# Estimates from a network trained on simulations for possibly hypothetical materials

According to ML-r2SCAN+rVV10, amorphous silicon aluminum boron oxynitride (Si0.6Al0.31B0.09O1.354N0.297) (remark: a learned potential made the glass) has a gravimetric density of 2.55 g/cm3.
According to ML-r2SCAN, orthorhombic Sc5Ga (space group Amm2, no. 38) has an intraband plasma frequency of 2.08 eV.
At the ML-HSE06+SOC level, the CdSTe (68.75% Te)/In0.1875Al0.375Ga0.4375Sb heterojunction grown on CdTe(001) (remark: this method failed a lab check) shows a valence band offset of CdS0.3125Te0.6875 with respect to In0.1875Al0.375Ga0.4375Sb of -0.76 eV.
According to ML-r2SCAN with HSE06 band edges, a Ti-on-Sr substitution in monoclinic SrPrMgRuO6 (space group Pc, no. 7) (under the most favorable growth conditions for the defect) (remark: further charges may be stable) has a defect formation energy at mid-gap of 1.99 eV.
At the ML-r2SCAN level, tetragonal LaBiZr2O7 (space group P4_3, no. 78) shows a bulk elastic modulus of 133 GPa.
At the ML-r2SCAN+rVV10 level, Ru(0001) on RhSi(001) (remark: this method failed a lab check) shows an ideal work of separation (W_sep) of 4.15 J m-2.
According to ML-r2SCAN+rVV10, Pnnm FeP2(101) covered by Pnnm CaCl2(010) (remark: this method failed a lab check) has a separation work of 0.50 J m-2.
According to ML-r2SCAN, amorphous Pt62B32Zr6 oxide (remark: a learned potential made the glass) has a static relative permittivity εr of 10.9.
According to ML-HSE06, monoclinic ZrCuAs3O8 (space group C2/c, no. 15) has an ion-clamped dielectric constant of 3.52.
At the ML-r2SCAN level, orthorhombic TbRhGe (space group Pnma, no. 62) shows an intraband plasma frequency of 3.09 eV.
According to an ML model of a dielectric-dependent hybrid+SOC, K0.5Na0.5NbO3/Ba0.5Pb0.5HfO3 on PbSnO3(001) (remark: this method failed a lab check) has a valence band offset of K0.5Na0.5NbO3 with respect to Ba0.5Pb0.5HfO3 of -0.32 eV.
According to ML-r2SCAN+rVV10, amorphous lanthanum silicon zirconium boron oxynitride (La0.33Si0.26Zr0.21B0.2O0.779N0.637) (remark: a learned potential made the glass) has a formation energy per atom of -2.45 eV/atom.
At the ML-r2SCAN level, amorphous Pd69Al31 oxide (remark: a learned potential made the glass) shows a static relative permittivity εr of 13.3.
At the ML-r2SCAN level, Pd and Ca on each other's sites in CaLa3Pd8 (space group R3m) (charge: 0) shows a site-exchange energy for two neighboring atoms of 1.67 eV.
According to ML-r2SCAN, a-Au29B14Zr57 (remark: a learned potential made the glass) has a formation energy per atom of -0.40 eV/atom.
At the ML-r2SCAN level, the (0001) surface plane of rhombohedral chromium(III) oxide (Cr2O3) (space group R-3, no. 148) (from the bulk band edges) shows an ionisation energy of 5.00 eV.
At the ML-r2SCAN level, Sc3Hf deposited on a-HfO2 (remark: a learned potential made the glass) shows an unrelaxed interfacial separation energy per unit area of 4.22 J m-2.
According to ML-r2SCAN+U, the (100) monoclinic Ba12V4O19 surface (space group C2/m, no. 12) has a surface energy per unit area of 0.51 J m-2.
At the ML-r2SCAN+rVV10 with HSE06 band edges level, K(110) on Sr-terminated SrHfO3(010) shows a ΦBn of 1.70 eV.
According to an ML model of a dielectric-dependent hybrid+SOC, BaSn0.25Ti0.75O3/SrZr0.75Hf0.25O3 on PbHf0.25Ti0.75O3(001) (remark: this method failed a lab check) has a valence band offset of BaSn0.25Ti0.75O3 with respect to SrZr0.75Hf0.25O3 of 0.50 eV.
According to ML-r2SCAN+rVV10 with HSE06 band edges, Fe(110) on α-silicon nitride-structured Si3N4(10−10) has a ΦBn of 3.71 eV.
According to ML-PBEsol, tetragonal Y10Co5P15Ir12Ru8 (space group P4/mmm, no. 123) has a G-modulus of 96 GPa.
At the ML-r2SCAN+U level, rhombohedral Rb2TlNiF6 (space group R-3, no. 148) (remark: without LO-TO splitting) shows a top zone-centre optical mode of 461 1/cm.
According to ML-r2SCAN, the sulfur–tellurium anti-site defect pair in rhombohedral AlTeS2 (space group R-3m, no. 166) (charge: 0) has a site-exchange energy for two neighboring atoms of 0.80 eV.
According to ML-r2SCAN, monoclinic YOs(SO4)2 (space group C2/m, no. 12) has an estimated E_gap of 1.31 eV.
According to ML-r2SCAN, crystalline TaHfN2 deposited on a-HfO2 (remark: a learned potential made the glass) has an unrelaxed interfacial separation energy per unit area of 1.35 J m-2.
According to ML-r2SCAN, W2OsIr (space group Pmm2) has an E_f of -0.14 eV/atom.
At the ML-r2SCAN+rVV10 level, P43212 ZnP2(001) on Pm-3m SrZrO3(100) (remark: this method failed a lab check) shows a separation work of 0.98 J m-2.
According to ML-HSE06, LaCaVN3 (space group P21/m) has an estimated E_gap of 0.65 eV.
According to ML-r2SCAN, Ti3Zr on amorphous SiO2 (remark: a learned potential made the glass) has an unrelaxed interfacial separation energy per unit area of 3.45 J m-2.
According to ML-r2SCAN+rVV10, Imma Zn2SnO4(001) [spinel (100)] covered by Pbcn CaNb2O6(100) (remark: this method failed a lab check) has a separation work of 1.61 J m-2.
At the ML-r2SCAN+rVV10 level, F-43m InP(110) on I-42d ZnSnP2(110) (remark: this method failed a lab check) shows a separation work of 1.80 J m-2.